ML-HSE gives Sr6HgTe2Se5 (space group Cmmm) an electronic permittivity of 5.53.

ML-r2SCAN with HSE06's shift gives glassy Ti–Hf–Zr–O (20 at.% Ti, 8.7 at.% Hf, 4.7 at.% Zr and 66.7 at.% O) (remark: a learned potential made the glass; this method failed a lab check) an estimated Tauc gap of 4.15 eV.

ML-r²SCAN predicts that a (20-1) slab of Sr2Ti6O13 (space group C2/m) has an ionization energy of 3.05 eV.

ML-r²SCAN predicts that crystalline W3TaC4 in contact with amorphous Al2O3, with 2 O/nm² at the interface (remark: a learned potential made the glass) has a unrelaxed work of separation of 2.49 J/m².

ML-r²SCAN predicts that Ba2Y5CdSnPd5 (space group Fmmm) has a plasma frequency of 2.47 eV.

ML-r2SCAN+U gives BaCu3Pd4O12 (space group Im-3) a plasma frequency of 1.62 eV.

ML-TASK gives CsSnP3 (space group Im-3m) an estimated band gap of 1.59 eV.

ML-r2SCAN with HSE06 band edges gives Mn on the H site in C13H18ClNO2 (space group #2) (remark: further charges may be stable) a transition level above valence band (+1/0) of 2.06 eV.